Compound & Symmetry & Case & Theory & Remark & Result \\
\hline
La3CoGaS7 & P63, hexagonal & (10-10)-oriented surface & ML-r²SCAN & - & E_vac − E_VBM 5.35 eV \\
amorphous Si72Zr28 oxynitride with 7% N & - & - & ML-r2SCAN+rVV10 & a learned potential made the glass & formation energy -2.97 eV per atom \\
non-crystalline 42ZnO·28WO3·24TeO2·6SiO2 & - & - & ML-r2SCAN+rVV10 & a learned potential made the glass & Young's modulus (Y) 50.9 GPa \\
β-Al0.75In0.5Ga0.75O3/β-Ga2O3 on β-Al0.5Ga1.5O3(010) & - & - & an ML model of a dielectric-dependent hybrid + SOC & this method failed a lab check & valence band offset Ev(first layer) − Ev(second layer) 0.10 eV \\
Ca2Rh3Ge5 & Ibam, orthorhombic & neutral vacant germanium site, Ge-rich & ML-r²SCAN & - & formation energy 1.53 eV \\
Y2TeSeS & Immm, orthorhombic & - & ML-r²SCAN & - & ion-clamped dielectric constant 6.31 \\
Ca2Tb6GdNbO15 & Pc, monoclinic & tungsten replacing niobium & ML-HSE06 & further charges may be stable; 4f levels left out & (0/−1) charge transition level above the VBM 4.25 eV \\
InSe & R3m & As on Se's site & ML-HSE06 & further charges may be stable & (+1/0) charge transition level above the VBM 0.01 eV \\
YCaP2 & R-3m, rhombohedral & - & ML-r²SCAN & - & B0 68 GPa \\
Lu2Ga6Tc4Ge3 & R3m, rhombohedral & (10-11)-oriented surface & ML-r²SCAN & - & E_surf 1.43 J/m^2 \\
ScBiSi & P-1, triclinic & - & ML-r²SCAN & - & electrical resistivity at 300 K 35.2 μΩ·cm \\
rubidium niobate & P4mm, tetragonal & - & ML-r²SCAN & - & elastic shear modulus 41.7 GPa \\
a-Al66Ti34 & - & - & ML-r²SCAN & a learned potential made the glass; the modulus is about 15% above a fully relaxed glass's & Young's modulus (Y) 123 GPa \\
Sr7CaNi9AgSn12Pd4 & P-6m2, hexagonal & - & ML-r²SCAN & - & predicted VBM–CBM gap 0.00 eV \\
AuTeSe4 & C2/m, monoclinic & - & ML-HSE06 & - & predicted VBM–CBM gap 0.00 eV \\
AgMg2InSe4 & R3m, rhombohedral & - & ML-HSE06 & - & predicted VBM–CBM gap 0.52 eV \\
1L-MoSSe (Se side down) on a HfTe2 electrode & - & - & ML-r2SCAN+rVV10 & - & unrelaxed work of separation W_sep 0.26 J/m^2 \\
CaYHf8C3N7 & P2/m, monoclinic & - & ML-r²SCAN & - & elastic shear modulus 181 GPa \\
Ra2LaCu2TaO8 & P4/mmm, tetragonal & - & ML-r2SCAN+U & - & predicted VBM–CBM gap 1.04 eV \\
platinum & - & dilute solid solution of cobalt & ML-r²SCAN & - & heat of solution with respect to the pure elemental solute -0.65 eV \\
tetragonal BaCu2O2(001)/AlSe3(001) (P21/m) interface & - & - & ML-r2SCAN+rVV10 with HSE06 band edges & - & valence band offset Ev(film) − Ev(substrate) 0.18 eV \\
Cs2RbZnCd2H6 & P4mm & - & ML-r2SCAN+rVV10 & - & B0 16.8 GPa \\
Sr2N2O7 & Cmc21, orthorhombic & - & ML-HSE06 & without LO-TO splitting & highest optical phonon frequency at Γ 1476 1/cm \\
Pnma TiB(001) on Fm-3m CaS(100) & - & - & ML-r2SCAN+rVV10 with HSE06 band edges & this method failed a lab check & Ec − EF at the interface 0.44 eV \\
ScAs/diamond(001) & - & - & ML-r²SCAN & - & interface energy per unit area 4.34 J/m^2 \\
P21/c MoO2(010) on R-3 CaPdF6(01-12) & - & - & ML-r2SCAN+rVV10 with HSE06 band edges & this method failed a lab check & Ec − EF at the interface 0.80 eV \\
K11MnAl7F34 & Cmcm, orthorhombic & (100)-oriented surface & ML-r2SCAN+U & - & E_surf 0.48 J/m^2 \\
Sr6Y2Sc4O15 & C2, monoclinic & - & ML-r²SCAN & - & ion-clamped dielectric constant 3.82 \\
MoO2(100) (tugarinovite structure)/Mg(0001) interface & - & - & ML-r2SCAN+rVV10 & this method failed a lab check & work of separation 1.86 J/m^2 \\
Y2CoZnC & P4/mmm, tetragonal & - & ML-r2SCAN, from the Fermi surface & - & ⟨ωp⟩ 3.05 eV \\
aluminium arsenide & F-43m, cubic & pair of As_Al and Al_As antisite defects, charge: 0 & ML-r²SCAN & - & site-exchange energy for two neighboring atoms 3.39 eV \\
Ba & Fd-3m & dilute Ti solute & ML-r²SCAN & - & heat of solution with respect to the pure elemental solute 1.47 eV \\